The material of interest, Ge₀.₉₅Cu₀.₀₅O₂ (space group P4₂/mnm), has an ML-estimated band gap of 4.21 eV.
The material of interest, Eu₀.₉₈Ba₀.₀₂O, has an ML-estimated band gap of 0.60 eV.
The material of interest, Ho₃Ge₄Rh₄, has an ML-estimated Debye temperature of 258 K.
The material of interest, Y₀.₀₇BaCe₀.₉₃O₂.₉₂₅, has an ML-estimated incompressibility of 120 gigapascals.
The material of interest, SrGaSbO₅, has an ML-estimated thermal conductivity of 2.63 W m⁻¹ K⁻¹.
The material of interest, Ba₂Te₅Ge, has an ML-estimated rigidity modulus of 12.4 GPa.
The material of interest, Rb₂Ag₆GeSe₆, has an ML-estimated thermal conductivity of 0.268 W m⁻¹ K⁻¹.
The material of interest, LaAlHg₃Pd, has an ML-estimated Debye temperature of 136 K.